Surrogate-model predictions

| Compound | Theory | Remark | Work of separation [J/m²] |
|---|---|---|---|
| P4/nmm ZrS(001) on Fm-3m SrS(100) | surrogate r2SCAN+rVV10 | this method failed a lab check: work of separation | 0.39 |
| R-3m Bi4Se3(0001) on I4/mcm Ir3Si(001) | surrogate r2SCAN+rVV10 | - | 2.19 |
| hexagonal Ta2AlC(0001) on rhombohedral RbYS2(11-20) | surrogate r2SCAN+rVV10 | this method failed a lab check: work of separation | 1.58 |
| orthorhombic Co2Si(101) on bcc Cs(110) | surrogate r2SCAN+rVV10 | - | 1.09 |
| rhombohedral Pd20Te7(01-12) on monoclinic HfTe3(001) | surrogate r2SCAN+rVV10 | - | 0.97 |
| L21 Co2FeAl(110) on cubic ZnAl2O4(100) | surrogate r2SCAN+rVV10 | this method failed a lab check: work of separation | 1.75 |
| tetragonal Sn(110) on orthorhombic CrB(010) | surrogate r2SCAN+rVV10 | - | 3.08 |
| hexagonal SrPd5(10-10) on cubic Co2MnSi(111) | surrogate r2SCAN+rVV10 | - | 3.92 |
| α-Ga(111) on hcp Lu(0001) | surrogate r2SCAN+rVV10 | - | 2.93 |
| Cmcm V2B3(010) on R-3m Ge4As2Te7(0001) | surrogate r2SCAN+rVV10 | this method failed a lab check: work of separation | 2.35 |
| C15 YNi2(100) on orthorhombic NaAlF4(010) | surrogate r2SCAN+rVV10 | this method failed a lab check: work of separation | 0.44 |
| rhombohedral PtTe(0001) on fluorite-type PtIn2(111) | surrogate r2SCAN+rVV10 | - | 0.87 |
| cubic CoAl(110) on orthorhombic LaAsTe(101) | surrogate r2SCAN+rVV10 | this method failed a lab check: work of separation | 1.3 |
| I4/mmm Mn3Ga(001) on I4/mmm NbGa3(101) | surrogate r2SCAN+rVV10 | - | 3.29 |
| tetragonal Cu2ZnGeS4(001) on TiO2(112) (I4_1/amd) | surrogate r2SCAN+rVV10 | - | 0.49 |
| F-43m GaAs(110) on P213 ZrOS(100) | surrogate r2SCAN+rVV10 | - | 1.01 |
| orthorhombic Gd3NbO7(100) on zinc-blende ZnTe(110) | surrogate r2SCAN+rVV10 | - | 0.97 |
| rutile IrO2(110) on tetragonal Sr4As2O(101) | surrogate r2SCAN+rVV10 | this method failed a lab check: work of separation | 1.94 |
| tetragonal MoSi2(101) on trigonal Ti3O(10-11) | surrogate r2SCAN+rVV10 | - | 4.23 |
| monoclinic NbAs2(001) on orthorhombic BaGeO3(001) | surrogate r2SCAN+rVV10 | this method failed a lab check: work of separation | 1.3 |
| hexagonal WS2(0001) on cubic Xe(111) | surrogate r2SCAN+rVV10 | - | 0.13 |
| cubic LaPt2(100) on cubic Ir3Ge7(100) | surrogate r2SCAN+rVV10 | - | 2.59 |
| rhombohedral Ti8C5(01-12) on orthorhombic Ba3P4(110) | surrogate r2SCAN+rVV10 | this method failed a lab check: work of separation | 1.81 |
| hexagonal NiAs(10-10) on cubic BaSe(100) | surrogate r2SCAN+rVV10 | this method failed a lab check: work of separation | 0.49 |
| tetragonal SrGa4(103) on cubic CuI(100) | surrogate r2SCAN+rVV10 | this method failed a lab check: work of separation | 0.68 |
| P6322 Ni3N(0001) on Pm-3m MgPd(111) | surrogate r2SCAN+rVV10 | - | 3.37 |
| interface between RuAl(110) and NbC(001) | surrogate r2SCAN+rVV10 | this method has passed no lab check, and failed one on pairs that react | 2.98 |
| fcc Co(100) on monoclinic ZrSe3(001) | surrogate r2SCAN+rVV10 | this method failed a lab check: work of separation | 1.62 |
| orthorhombic Ru5Si3(010) on cubic LaPt2(100) | surrogate r2SCAN+rVV10 | - | 3.36 |
| orthorhombic PtGe2(101) on monoclinic Y2SiO5(20-1) | surrogate r2SCAN+rVV10 | this method failed a lab check: work of separation | 1.03 |
| rhombohedral PtTe(0001) on hexagonal WC(10-10) | surrogate r2SCAN+rVV10 | - | 1.16 |
| interface between Pb(111) and Li2CO3(001) | surrogate r2SCAN+rVV10 | this method failed a lab check: a work of adhesion's change between two substrates | 0.31 |